A fitted model's guesses (not first-principles results).

Task: estimate the ML-HSE06 + SOC result for the InP–AlSb heterointerface, coherently strained to (001)-oriented GaSb (remark: this method failed a lab check).
Answer: conduction band step from InP to AlSb 0.98 eV

Q: What does ML-HSE06 + SOC give for the In0.125Al0.3125Ga0.5625Sb–InAs0.5P0.5 heterointerface, coherently strained to (001)-oriented AlSb (remark: this method failed a lab check)?
A: The conduction band step from In0.125Al0.3125Ga0.5625Sb to InAs0.5P0.5 is -0.89 eV.

Q: What does ML-HSE06 + SOC give for the InAs0.9375Sb0.0625–Al0.0625Ga0.9375Sb heterointerface, coherently strained to (001)-oriented In0.9375Ga0.0625As (remark: this method failed a lab check)?
A: The conduction band step from InAs0.9375Sb0.0625 to Al0.0625Ga0.9375Sb is 0.97 eV.

Q: What does ML-HSE06 + SOC give for the GaAs0.5Sb0.5–Al0.6875Ga0.3125As0.625Sb0.375 heterointerface, coherently strained to (001)-oriented In0.8125Al0.1875P (remark: this method failed a lab check)?
A: The conduction band step from GaAs0.5Sb0.5 to Al0.6875Ga0.3125As0.625Sb0.375 is 0.36 eV.

Task: estimate the ML-HSE06 + SOC result for the Ge–Si0.5625Ge0.4375 heterointerface, coherently strained to (001)-oriented GaAs (remark: this method failed a lab check).
Answer: conduction band step from Ge to Si0.5625Ge0.4375 -0.33 eV

Task: estimate the ML-HSE06 + SOC result for the Ge–Al0.0625Ga0.9375As heterointerface, coherently strained to (001)-oriented GaAs (remark: this method failed a lab check).
Answer: conduction band step from Ge to Al0.0625Ga0.9375As 0.02 eV

Task: estimate the ML-HSE06 + SOC result for the In0.0625Al0.9375As–AlAs heterointerface, coherently strained to (001)-oriented GaAs (remark: this method failed a lab check).
Answer: conduction band step from In0.0625Al0.9375As to AlAs -0.03 eV

Task: estimate the ML-HSE06 + SOC result for the In0.0625Al0.9375Sb–In0.9375Al0.0625P heterointerface, coherently strained to (001)-oriented Al0.875Ga0.125Sb (remark: this method failed a lab check).
Answer: conduction band step from In0.0625Al0.9375Sb to In0.9375Al0.0625P -0.98 eV

Q: What does ML-HSE06 + SOC give for the Al0.25Ga0.75As0.0625P0.625Sb0.3125–In0.1875Ga0.8125As heterointerface, coherently strained to (001)-oriented GaAs (remark: this method failed a lab check)?
A: The conduction band step from Al0.25Ga0.75As0.0625P0.625Sb0.3125 to In0.1875Ga0.8125As is -0.49 eV.

Q: What does ML-HSE06 + SOC give for the In0.25Ga0.75As–In0.75Al0.25As0.5625P0.4375 heterointerface, coherently strained to (001)-oriented InP (remark: this method failed a lab check)?
A: The conduction band step from In0.25Ga0.75As to In0.75Al0.25As0.5625P0.4375 is 0.32 eV.

Q: What does ML-HSE06 + SOC give for the In0.875Al0.125P–Al0.375Ga0.625As heterointerface, coherently strained to (001)-oriented GaAs (remark: this method failed a lab check)?
A: The conduction band step from In0.875Al0.125P to Al0.375Ga0.625As is 0.30 eV.

Q: What does ML-HSE06 + SOC give for the In0.6875Ga0.3125As–Al0.125In0.875As0.375P0.625 heterointerface, coherently strained to (001)-oriented GaSb (remark: this method failed a lab check)?
A: The conduction band step from In0.6875Ga0.3125As to Al0.125In0.875As0.375P0.625 is 0.44 eV.

Task: estimate the ML-HSE06 + SOC result for the In0.3125Ga0.6875Sb–InAs heterointerface, coherently strained to (110)-oriented GaSb (remark: this method failed a lab check).
Answer: conduction band step from In0.3125Ga0.6875Sb to InAs -0.87 eV

Task: estimate the ML-HSE06 + SOC result for the In0.75Al0.1875Ga0.0625As0.75Sb0.25–Al0.5Ga0.5As0.3125Sb0.6875 heterointerface, coherently strained to (001)-oriented InP (remark: this method failed a lab check).
Answer: conduction band step from In0.75Al0.1875Ga0.0625As0.75Sb0.25 to Al0.5Ga0.5As0.3125Sb0.6875 0.86 eV

Q: What does ML-HSE06 + SOC give for the In0.8125Ga0.1875As–In0.4375Ga0.5625As0.75Sb0.25 heterointerface, coherently strained to (001)-oriented InAs0.5625P0.4375 (remark: this method failed a lab check)?
A: The conduction band step from In0.8125Ga0.1875As to In0.4375Ga0.5625As0.75Sb0.25 is 0.19 eV.

Q: What does ML-HSE06 + SOC give for Hg0.25Zn0.75Se/Al0.875Ga0.125As on GaAs(001) (remark: this method failed a lab check)?
A: The conduction band step from Hg0.25Zn0.75Se to Al0.875Ga0.125As is 0.71 eV.